ML-HSE06 gives hexagonal RuNaKAsO6 (No. 186) a predicted band gap of 2.31 eV.
ML-HSE06 gives an O self-interstitial in rhombohedral Mg3TeO6 (No. 148) (remark: further charges may be stable) a transition level above valence band (+1/0) of 1.22 eV.
ML-r2SCAN with HSE06 band edges predicts that O on the Ag site in orthorhombic Ag2Si2O5 (No. 57) (remark: further charges may be stable) has a transition level above valence band (0/-1) of 1.47 eV.
ML-r²SCAN predicts that the (20-3) face of monoclinic Ni2Ti4O (No. 12) has a surface energy of 2.06 J/m2.